{"compound": "tetragonal SrS2(001)/cubic PoO2(110)", "method": "ML-r2SCAN+rVV10 with HSE06 band edges", "valence offset (film less substrate) [eV]": 1.24}
{"compound": "monoclinic Mn2O3(110) surface", "space_group": "P2_1/c", "method": "ML-r2SCAN+rVV10", "ionization potential [eV]": 5.73}
{"compound": "monolayer BiOI on VN(100)", "method": "ML-r2SCAN+rVV10", "unrelaxed work of separation [J/m²]": 0.39}
{"compound": "Fe4GaSiC2", "space_group": "P-6m2", "method": "ML-r²SCAN", "plasma frequency [eV]": 2.42}
{"compound": "amorphous Sb33S59Se8", "method": "ML-r2SCAN+rVV10", "remark": "a learned potential made the glass", "formation energy [eV/atom]": -0.13}
{"compound": "amorphous Ti87La13 oxide", "method": "ML-r2SCAN+rVV10", "remark": "a learned potential made the glass", "formation energy [eV/atom]": -3.40}
{"compound": "BeAl2O4(101) with an Ir(001) overlayer", "method": "ML-r2SCAN+rVV10", "remark": "this method failed a lab check", "work of separation [J/m²]": 1.75}
{"compound": "rhombohedral CsRbK4P2", "space_group": "R-3m", "method": "ML-r²SCAN", "electronic permittivity by r2SCAN": 5.82}
{"compound": "Ca2ZnAsP", "space_group": "Cmc21", "system": "As migration by the interstitial mechanism, charge: 3, path: the easiest", "method": "ML-r2SCAN on a learned potential's paths", "migration barrier [eV]": 0.66}
{"compound": "cubic Si3P4", "space_group": "P-43m", "system": "sulfur at the phosphorus position (S(P))", "method": "ML-r2SCAN with HSE06 band edges", "remark": "further charges may be stable", "transition level above valence band (0/-1) [eV]": 1.14}
{"compound": "NbS2/1L HfSe2 junction", "method": "ML-r2SCAN+rVV10", "unrelaxed work of separation [J/m²]": 0.27}
{"compound": "film of cubic AgBr(100) on fcc Cu(110), coincidence cell 4", "method": "ML-r2SCAN+rVV10", "remark": "this method failed a lab check", "work of separation [J/m²]": 1.41}